# Output of a DFT surrogate for materials that may not exist

V3Fe2N4 (P-3m1) was studied in ML-r2SCAN, where its shear modulus equals 154 GPa.

Within ML-r2SCAN, amorphous 36.9Ta2O5–35.5SiO2–22.7ZrO2–5Al2O3 (mol%) (remark: a learned potential made the glass) is found to have a total dielectric constant (electronic + ionic) of 12.6.

Within an ML model of a dielectric-dependent hybrid+SOC, NaTaO3/BiInO3 on KNbO3(001) (remark: this method failed a lab check) is found to have a VBO (NaTaO3 − BiInO3) of -0.86 eV.

Within ML-r2SCAN, the amorphous SiO2/HfO2 interface modified by an oxide layer of 75 at.% Pm and 25 at.% Mo on a cation basis (remark: a learned potential made the glass; this method failed a lab check; the HfO2 is largely crystalline) is found to have a threshold voltage shift ΔV_th of -0.423 V.

Within ML-r2SCAN+rVV10, Rb4HfBe2In2Cl14 (P21/m) is found to have a conduction-band effective mass of 6.9 m₀.

LaRh2 (110) on a Ca3SnO (110) substrate, fit 2 was studied in ML-r2SCAN+rVV10 with HSE06 band edges (remark: this method failed a lab check), where its electron Schottky barrier equals 0.59 eV.

Within ML-r2SCAN+U, Ca7YNiO7 (Cm) is found to have a bulk modulus of 102 GPa.

Within ML-r2SCAN, the (111) ordered Ag3In0.5Al0.5 surface (P4/mmm) is found to have a γ_surf of 0.92 J/m^2.

Within ML-r2SCAN, Zr2NiTeS2 (C2/m) is found to have a Drude plasma frequency of 1.08 eV.

Within ML-r2SCAN, Y4P2Cl3 (P-3m1) is found to have an intrinsic resistivity at 300 K of 62 μΩ-cm.

the (110) Ba5Cu3 surface (C2/m) was studied in ML-r2SCAN, where its meta-GGA (r2SCAN) adsorption energy for *O equals -2.61 eV.

Within ML-PBEsol, ordered VW0.5Mo0.5 (Fm-3m) is found to have a bulk modulus of 256 GPa.

amorphous Si46Ge29Te25 was studied in ML-r2SCAN+rVV10 (remark: a learned potential made the glass), where its elastic modulus (E) equals 60 GPa.

Ca7Cu3Sn24Ir3 (P4/mmm) was studied in ML-r2SCAN, where its formation enthalpy equals -0.32 eV atom⁻¹.

amorphous Si72Ti28 oxynitride with 53% N was studied in ML-r2SCAN+rVV10 (remark: a learned potential made the glass), where its elastic modulus (E) equals 152 GPa.

Within ML-HSE06+SOC, the Si0.625Ge0.3125Sn0.0625/Ge0.625Si0.375 heterojunction on Si0.03125Ge0.96875(001) (remark: this method failed a lab check) is found to have a CBO (Si0.375Ge0.625 − Si0.625Ge0.3125Sn0.0625) of 0.15 eV.

the hexagonal CdS (10-10)/Ni (111) interface was studied in ML-r2SCAN+rVV10 (remark: this method failed a lab check), where its W_sep equals 1.71 J/m^2.

Within ML-RPBE, the (11-24) CuTe surface (P63/mmc) is found to have a WF of 4.80 eV.

Sr3Rh4Sb13 (Pbcm) was studied in ML-r2SCAN, where its predicted energy gap equals 0.00 eV.

Within ML-r2SCAN+rVV10 with HSE06 band edges, a Pd vacancy in Na2Pd3Se4 (Fddd) (remark: further charges may be stable) is found to have a (0/−1) acceptor level above the valence band of 0.68 eV.

MgGeAs2 (100) deposited on TiO2 (101) [P42/mnm] was studied in ML-r2SCAN+rVV10 with HSE06 band edges, where its VBO (MgGeAs2 − TiO2) equals 2.57 eV.

Within ML-r2SCAN, a dilute solid solution of scandium in Al is found to have an E_sol relative to the pure solute element of -1.22 eV.

Y2RuAuAl4 (Amm2) was studied in ML-r2SCAN, where its predicted energy gap equals 0.00 eV.

Within ML-r2SCAN, ScMgCu (P63/mmc) is found to have a Drude plasma frequency of 4.42 eV.

Ti4Co4SnSb3 (P4/mmm) was studied in ML-r2SCAN, where its Drude plasma frequency equals 1.97 eV.

the (001) W5MnIr6 surface (Immm) was studied in ML-r2SCAN, where its E_ads of NH2 (r2SCAN) equals -0.91 eV.

S solute in Pd at 550 K was studied in ML-r2SCAN, where its intergranular segregation free energy equals -1.10 eV.

Within ML-r2SCAN, AlF3 (R3) is found to have a hole mass of 9.4 m₀.

Within ML-r2SCAN, the (11-21) Ru12SnMn5C6 surface (P-62m) is found to have a γ_surf of 2.25 J/m^2.

amorphous Zn30Bi28Sn26Co16 oxide was studied in ML-r2SCAN+rVV10 (remark: a learned potential made the glass), where its elastic modulus (E) equals 78 GPa.

Within ML-HSE06, interstitial Mg in alpha-Mg2GeO4 (remark: further charges may be stable) is found to have a (+1/0) donor level above the valence band of 4.66 eV.

Within ML-HSE06, C30H44Bi2O4 (P-1) is found to have a predicted energy gap of 3.82 eV.